Surrogate-model predictions

Q: What does surrogate DFT-HSE06 give for a complex of carbon-site manganese and carbon-site magnesium in 4H-SiC (P63mc) (remark: shallow levels aren't counted)?
A: The (+2/+1) CTL above the VBM is 0.59 eV.